Estimated by a model fitted to DFT

crystal & symmetry & case & functional & result \\
\hline
3C-SiC & - & Bi_C-H_i associate & ML-estimated hybrid DFT (HSE06) & binding energy (energy released on pairing) for n-type limit, E_F = E_c 0.94 eV \\
α-quartz GeO2 & P3_121, No. 152 & Cu_i-H_i associate & ML-estimated hybrid DFT (HSE06) & binding energy (energy released on pairing) for Cu_i⁻¹ + H_i⁺¹ -> (Cu_i-H_i)⁰ 2.08 eV \\
low quartz (SiO2) & - & Ca_Si-H_i associate & estimated hybrid DFT (HSE06) & binding energy (energy released on pairing) for Ca_Si⁻² + H_i⁻¹ -> (Ca_Si-H_i)⁻³ -1.11 eV \\
monoclinic HfO2 & P21/c & Lu on Hf's site next to N on O's site & surrogate hybrid DFT (HSE06) & binding energy (energy released on pairing) for Lu_Hf⁻¹ + N_O⁺² -> (Lu_Hf-N_O)⁺¹ 0.68 eV \\
AlN & - & As_Al-Re_Al associate & ML-predicted hybrid DFT (HSE06) & binding energy (energy released on pairing) for neutral defects 0.8 eV \\
Si & - & Ag_Si-Ag_Si associate & estimated hybrid DFT (HSE06) & binding energy (energy released on pairing) for Ag_Si⁰ + Ag_Si⁺¹ -> (Ag_Si-Ag_Si)⁺¹ 1.63 eV \\
θ-Al2O3 & - & I_O-Be_i associate & ML-hybrid DFT (HSE06) & binding energy (energy released on pairing) for I_O⁺¹ + Be_i⁺² -> (I_O-Be_i)⁺³ -0.79 eV \\
GaN & - & Ca_Ga-Hf_Ga associate & estimated hybrid DFT (HSE06) & binding energy (energy released on pairing) for neutral defects 3.28 eV \\
beta-Ga2O3 & C2/m, No. 12 & In_Ga-F_i associate & surrogate hybrid DFT (HSE06) & binding energy (energy released on pairing) for In_Ga⁰ + F_i⁻¹ -> (In_Ga-F_i)⁻¹ 0.25 eV \\
bixbyite In2O3 & - & Ca_In-Va_O associate & ML-hybrid DFT (HSE06) & binding energy (energy released on pairing) for neutral defects 2.93 eV \\
HfZrO4 & Pc, No. 7 & Cd_Hf-Sr_Hf associate, an ordered alloy & estimated hybrid DFT (HSE06) & binding energy (energy released on pairing) for n-type limit, E_F = E_c -0.53 eV \\
HfSiO4 & I4_1/amd, No. 141 & Ge_Hf-Nb_Si associate & ML-hybrid DFT (HSE06) & binding energy (energy released on pairing) for Ge_Hf⁻² + Nb_Si⁰ -> (Ge_Hf-Nb_Si)⁻² 0.96 eV \\
beta-Si3N4 & P63/m & I on N's site next to interstitial H & surrogate hybrid DFT (HSE06) & binding energy (energy released on pairing) for neutral defects 2.24 eV \\
InGaZnO4 & P2/m, No. 10 & N_O-Sr_Zn associate, an ordered alloy & ML-estimated hybrid DFT (HSE06) & binding energy (energy released on pairing) for N_O⁰ + Sr_Zn⁰ -> (N_O-Sr_Zn)⁰ -0.2 eV \\
monoclinic ZrO2 & - & As_Zr-F_i associate & ML-predicted hybrid DFT (HSE06) & binding energy (energy released on pairing) for As_Zr⁺¹ + F_i⁰ -> (As_Zr-F_i)⁺¹ 0.31 eV \\
rutile SnO2 & P42/mnm & I on O's site next to S on O's site & ML-predicted hybrid DFT (HSE06) & binding energy (energy released on pairing) for I_O⁺¹ + S_O⁺⁶ -> (I_O-S_O)⁺⁷ -1.04 eV \\